a-Co-Zr-C-N (13 at.% Zr, 5 at.% C and 3 at.% N, balance Co) / ML-r2SCAN meta-GGA (remark: a learned potential made the glass) / density: 8.27 g/cc
amorphous W80Zr14Hf6 oxide / ML-r2SCAN+rVV10 (remark: a learned potential made the glass) / density: 5.50 g/cc
a-Se-Te-Ge (27 at.% Te and 16 at.% Ge, balance Se) / ML-r2SCAN+rVV10 (remark: a learned potential made the glass) / density: 4.68 g/cc
amorphous Hf48Al46Ti6 oxide / ML-r2SCAN+rVV10 (remark: a learned potential made the glass) / density: 6.75 g/cc